Within ML-r²SCAN, Ti in Au at 900 K is found to have a free energy of segregation to grain boundaries of -0.12 eV.

a solid solution of sulfur in gold at a temperature of 500 K was studied in ML-r²SCAN, where its free energy of segregation to grain boundaries equals -0.69 eV.

Within ML-r²SCAN, Sb in Au at 400 K is found to have a free energy of segregation to grain boundaries of -0.39 eV.

a solid solution of nitrogen in aluminum at a temperature of 550 K was studied in ML-r²SCAN, where its free energy of segregation to grain boundaries equals -0.36 eV.